Learned estimates of DFT results:

ML-r2SCAN+rVV10 predicts that glassy Si0.1C0.55H0.35 (2.235 g/cm3) (remark: a learned potential made the glass) has an elastic modulus of 177 GPa.
ML-r2SCAN+U and HSE06 predicts that SrNiAs2O7 (P21/c, no. 14) has an electronic part of the relative permittivity (εel) of 3.0.
ML-r2SCAN+rVV10 predicts that bilayer Zr2PTe2 (remark: this method failed a lab check) has a W_sep of 0.36 J/m2.
ML-HSE06 gives the (11-20) face of AcLa3H12 (P63/m, no. 176) (from the bulk band edges) an ionization potential (IP) of 4.9 eV.